At the ML-r2SCAN meta-GGA level, CuHg2AlS4 (space group #82) shows an estimated electronic band gap of 0.46 eV.

According to ML-r2SCAN+rVV10, glassy MoSe9 (remark: a learned potential made the glass) has a Young modulus of 14.5 GPa.

At the ML model of the study of adsorption in HSE06 (starting from r2SCAN's structures) level, Pt5TlSi(0 0 1) surface (space group #123) shows an E_ads of NH3 (HSE06) of -0.74 eV.

At the ML-r2SCAN meta-GGA level, Mg9Zn3InGa5 (space group #51) shows a plasma energy of 7.05 eV.

At the ML-r2SCAN meta-GGA level, ordered YGa1.5Al0.5 (space group #69) shows a shear modulus of 62 GPa.

At the ML-r2SCAN meta-GGA level, La2Sc2Ga10Ir3Ru3 (space group #36) shows a formation energy of -0.67 eV per atom.

At the ML-r2SCAN meta-GGA level, La3AlS6 (space group #36) shows a shear modulus of 25.1 GPa.

At the ML-r2SCAN meta-GGA level, Mo3Ti/amorphous ZrO2, interfacial oxygen 7 nm⁻² (remark: a learned potential made the glass; this method failed a lab check) shows a metal gate effective work function of 4.16 eV.

At the ML-r2SCAN+rVV10 with HSE06 band edges level, In(101) on SnO2(101) (rutile structure) shows a Schottky barrier Φn of -0.29 eV.

At the ML-r2SCAN+rVV10 level, I4/mcm Mo2B(001) on F-43m ZnSe(100) (remark: this method failed a lab check) shows a work of separation per unit area of 2.65 J/m².

According to ML-r2SCAN meta-GGA, Rb3KZn2Ge2 (space group R3m) has an electron band mass of 0.53 m₀.

At the ML-r2SCAN+rVV10 with HSE06 band edges level, an Y-on-Tl antisite in BaYTlSe3 (space group #63) (growth conditions most conducive to defect formation) (remark: further charges may be stable) shows a midgap formation energy of 1.59 eV.

At the ML-r2SCAN+rVV10 with HSE06 band edges level, GaAs (110) deposited on K2MgH4 (001) shows a VBO (film relative to the substrate) of 0.44 eV.

According to ML-r2SCAN+rVV10, Ccce AuSn4(001) on R-3m Sr2NI(10-14) (remark: this method failed a lab check) has a work of separation per unit area of 0.84 J/m².

According to ML-r2SCAN+rVV10, Ga (010) on a Sn-terminated 211 MAX-type Ti2SnC (0001) substrate (remark: this method failed a lab check) has an interface separation energy of 1.66 J/m².

At the ML-r2SCAN with HSE06 band edges level, Nd replacing Sr in Sr3SiC2O4 (space group #62) (remark: further charges may be stable; 4f levels left out) shows a trap level Et − Ev (0/+) of 3.55 eV.